{"compound": "ordered Hf0.875Zr0.125O2", "space_group": "P-1", "system": "Hf and Zr on each other's sites, charge: 0", "method": "ML-DFT (r2SCAN)", "antisite pair formation energy (nearby sites) [eV]": -0.02}
{"compound": "Ba6Ag23", "space_group": "Fm-3m", "system": "Ba and Ag on each other's sites, charge: 0", "method": "ML-DFT (r2SCAN)", "antisite pair formation energy (nearby sites) [eV]": 1.67}
{"compound": "Sr2BaBN3", "space_group": "P4/mmm", "system": "Ba and Sr on each other's sites, charge: 0", "method": "ML-DFT (r2SCAN)", "antisite pair formation energy (nearby sites) [eV]": 0.06}
{"compound": "AuCuGaO4", "space_group": "Cmcm", "system": "Ga and Au on each other's sites, charge: 0", "method": "ML-DFT (r2SCAN)", "antisite pair formation energy (nearby sites) [eV]": 0.95}
{"compound": "LaSc2Al20", "space_group": "Fd-3m", "system": "Al and Sc on each other's sites, charge: 0", "method": "ML-DFT (r2SCAN)", "antisite pair formation energy (nearby sites) [eV]": 1.62}
{"compound": "Ni3B", "space_group": "P4/mmm", "system": "B and Ni on each other's sites, charge: 0", "method": "ML-DFT (r2SCAN)", "antisite pair formation energy (nearby sites) [eV]": 2.99}
{"compound": "Mn2Pd2Si", "space_group": "P-3m1", "system": "Pd and Si on each other's sites, charge: 0", "method": "ML-DFT (r2SCAN)", "antisite pair formation energy (nearby sites) [eV]": 1.09}
{"compound": "MoCd8As15", "space_group": "P1", "system": "As and Mo on each other's sites, charge: 0", "method": "ML-r²SCAN+rVV10", "antisite pair formation energy (nearby sites) [eV]": 1.84}
{"compound": "La3CoAlSe7", "space_group": "P63", "system": "Al and Co on each other's sites, charge: 0", "method": "ML-DFT (r2SCAN)", "antisite pair formation energy (nearby sites) [eV]": 0.87}
{"compound": "C16H19BrO3", "space_group": "P-1", "system": "C and H on each other's sites, charge: 0", "method": "ML-DFT (r2SCAN)", "antisite pair formation energy (nearby sites) [eV]": 1.09}
{"compound": "Zr3Ti2V3", "space_group": "P63/mcm", "system": "Ti and Zr on each other's sites, charge: 0", "method": "ML-DFT (r2SCAN)", "antisite pair formation energy (nearby sites) [eV]": 0.06}
{"compound": "Y6Mg23Ge", "space_group": "Fm-3m", "system": "Ge and Mg on each other's sites, charge: 0", "method": "ML-DFT (r2SCAN)", "antisite pair formation energy (nearby sites) [eV]": 0.65}
{"compound": "BaLaCuSe3", "space_group": "Pnma", "system": "Cu and Ba on each other's sites, charge: 0", "method": "ML-r²SCAN+rVV10", "antisite pair formation energy (nearby sites) [eV]": 3.05}
{"compound": "BaMnGe", "space_group": "P4/nmm", "system": "Ba and Mn on each other's sites, charge: 0", "method": "ML-DFT (r2SCAN)", "antisite pair formation energy (nearby sites) [eV]": 3.28}
{"compound": "MgZrNb2Ni3IrPt12", "space_group": "Cm", "system": "Ni and Ir on each other's sites, charge: 0", "method": "ML-DFT (r2SCAN)", "antisite pair formation energy (nearby sites) [eV]": -0.26}
{"compound": "LaIrAuAl5", "space_group": "Imm2", "system": "Ir and Au on each other's sites, charge: 0", "method": "ML-DFT (r2SCAN)", "antisite pair formation energy (nearby sites) [eV]": 0.11}